Estimates for ideal, clean interfaces

Task: estimate the ML-r²SCAN+rVV10 result for I41/a CaWO4(001) covered by P2/c GdTaO4(001).
Answer: interface separation energy 2 J m⁻²

Task: estimate the ML-r²SCAN+rVV10 result for Ima2 Ba2In2O5(100) covered by P-3m1 Ag2F(01-11) (remark: this method failed a lab check: work of separation).
Answer: interface separation energy 1.4 J m⁻²